Within ML-HSE06 + SOC, the AlAs–SiGe (37.5% Ge) heterointerface, strained to GaAs (110) (remark: this method failed a lab check) is found to have a barrier height for holes going from AlAs to Si₀.₆₂₅Ge₀.₃₇₅ of -0.77 eV.
Within ML-DFT (r2SCAN), Y₃ScO₆ (No. 148) is found to have a bulk modulus K of 155 GPa.
Palladium diffusing interstitially in HfMgGa₂Pd₉ (No. 6) (path: the easiest) was studied in ML-r²SCAN on a learned potential's paths, where its E_mig equals 0.35 eV.
Tellurium substituting for iodine in Ag₂SeI₆ (No. 128) was studied in ML-r²SCAN+rVV10 with HSE06 band edges (remark: further charges may be stable), where its acceptor ionization energy (0/−1) equals 0.54 eV.
LiCaAs (No. 194) was studied in ML-r²SCAN+rVV10, without spin-orbit coupling, over all directions, where its CBM effective mass equals 0.55 m₀.
Within ML-DFT (r2SCAN), Mo₃Si on CdSe(0001) is found to have an interface energy per unit area of 1.37 J m⁻².
stannite copper zinc tin sulfide was studied in ML-r²SCAN, quasi-harmonic to first order, where its r2SCAN-calculated average linear thermal expansivity at room temperature equals 9.6 ×10⁻⁶ K⁻¹.
Within ML-r²SCAN with HSE06 band edges, aluminum substituting for tin in stannite Cu₂BeSnS₄ (remark: further charges may be stable) is found to have an acceptor ionization energy (0/−1) of 0.07 eV.
Cl₈H₈O₂Br₂ (No. 12) was studied in ML-r²SCAN+rVV10, where its CBM effective mass equals 1.63 m₀.
Rb₃Cu₄OBr₂Cl₄F₇ (No. 1) was studied in ML-hybrid DFT (HSE06) (remark: without LO-TO splitting), where its highest Γ-point phonon frequency equals 773 cm⁻¹.
Within ML-r²SCAN+rVV10, monoclinic PbTi₃O₇(100) deposited on cubic BAs(110) (remark: this method failed a lab check) is found to have a work of separation of 0.64 J m⁻².
LaSmO₃ (No. 62) was studied in ML-DFT (r2SCAN), where its shear modulus of elasticity equals 56 GPa.
Within ML-hybrid DFT (HSE06), K3Co2Br8 (R-3m) is found to have an estimated band gap of 0.00 eV.
A (110)-oriented surface of Si₂Pd₂In (No. 127) was studied in ML-DFT (r2SCAN), where its work function φ equals 4.41 eV.
Within ML-r²SCAN+rVV10 with HSE06 band edges, the Ca(001)/NaF(001) interface is found to have a ΦBn of 1.39 eV.
Ca3(AsO4)2 (R-3c) was studied in ML-hybrid DFT (HSE06), where its electronic part of the relative permittivity (εel) equals 3.03.